Predictions of a model fitted to DFT

With ML-r2SCAN with HSE06 band edges, we obtain for PdBi₂ in contact with GaN(101̄0) (remark: this method failed a lab check) an electron Schottky barrier of 1.22 eV.
Calculations on melt-quenched amorphous (Zr₀.₈₇Hf₀.₁₃)O₂ with ML-r2SCAN with HSE06's shift (remark: a learned potential made the glass; this method failed a lab check) yield an estimated E_Tauc of 5.07 eV.
Calculations on CdZnS2 in C2/c (at 300 K) with ML-r2SCAN+rVV10 yield a lattice thermal conductivity κ_pure of isotopically pure material of 2.91 W/mK.
Calculations on an O-site vacancy in SrPb₂O₃ in P3̄m1 with ML-r2SCAN with HSE06 band edges (remark: further charges may be stable) yield a charge-state transition level (0/+1) referenced to the VBM of 1.69 eV.
With ML-r2SCAN with HSE06 band edges, we obtain for an Y atom occupying an Al lattice site in MgAlNbO₅ in C2/c (under the most favorable growth conditions for the defect) (remark: further charges may be stable) an E_form (EF at midgap) of 1.59 eV.
Calculations on As₂GaSi₂ in P6₃/mmc with ML-r²SCAN yield a G-modulus of 28.0 GPa.
With ML-r²SCAN, we obtain for the CuNiMn₄Se₈ (111) surface in F4̄3m a work function Φ of 4.89 eV.
Calculations on LuSbO4 in P21/c (at 300 K) with ML-r²SCAN yield a lattice thermal conductivity κ_pure of isotopically pure material of 7.4 W/mK.
With ML-r²SCAN, we obtain for FeCo₂Si in contact with diamond(111) an interface energy per unit area of 4.16 J m-2.
With ML-r2SCAN on a learned potential's paths, we obtain for Ba interstitial migration in BaO in Fm3̄m (ion charge: 2, path: the easiest) a diffusion barrier of 0.25 eV.
Calculations on Fe(110) on an AlInP₂(100) [zincblende (110)] substrate with ML-r2SCAN+rVV10 with HSE06 band edges (remark: this method failed a lab check) yield an electron Schottky barrier of 0.72 eV.
With ML-r²SCAN, we obtain for Be₂ZnGe₂OS₆ in P4̄2₁m a static εr of 8.0.